Calculated results with some random noise added

* cubic boron nitride (F-43m), vacancy on the boron sublattice: approximate hybrid DFT (HSE06) (remark: v_B(-3) may not be converged) charge-state transition level (2-/3-) under the CBM 2.11 eV
* wurtzite GaN (P63mc), As on N's site next to Be on Ga's site: approximate hybrid DFT (HSE06) (remark: As_N–Be_Ga can rearrange into a lower defect) charge-state transition level (2+/+) under the CBM 2.94 eV
* diamond-cubic germanium, substitutional sulfur impurity neighboring a substitutional silicon impurity: approximate hybrid DFT (HSE06) charge-state transition level (+/0) under the CBM 0.94 eV
* 4H-silicon carbide, boron on the carbon site neighboring chlorine on the carbon site: approximate hybrid DFT (HSE06) charge-state transition level (+/0) under the CBM 0.67 eV
* zincblende gallium(III) phosphide, zinc on the gallium site neighboring a vacancy on the phosphorus sublattice: approximate hybrid DFT (HSE06) charge-state transition level (-/2-) under the CBM 0.3 eV
* baddeleyite (zirconium oxide), silicon on the zirconium site neighboring yttrium on the zirconium site: approximate hybrid DFT (HSE06) charge-state transition level (0/-) under the CBM 4.35 eV
* cubic boron arsenide (F-43m), carbon on the arsenic site neighboring hydrogen in an interstitial position: approximate hybrid DFT (HSE06) charge-state transition level (0/-) under the CBM 0.56 eV
* α-quartz silicon dioxide, germanium on the silicon site neighboring sulfur on the oxygen site: approximate hybrid DFT (HSE06) (remark: Ge_Si–S_O(+3) may not be converged; the host may rearrange around Ge_Si–S_O(+3)) charge-state transition level (3+/+) under the CBM 6.81 eV